Output of a DFT surrogate for possibly hypothetical materials

ML-r²SCAN shifted to the HSE06 gap gives AgO8S2Sc (space group C2/m) a V_d of 54.
ML-r²SCAN+rVV10 shifted to the HSE06 gap predicts that CsLuSe3Zn (space group P4/mmm) has a V_d of 13.
ML-r²SCAN+rVV10 shifted to the HSE06 gap predicts that Bi2Br9Rb3 (space group P21/c) has a V_d of 12.
ML-r²SCAN+rVV10 shifted to the HSE06 gap predicts that C12H8Cl2Si4Pd (space group P21/c) has a V_d of 16.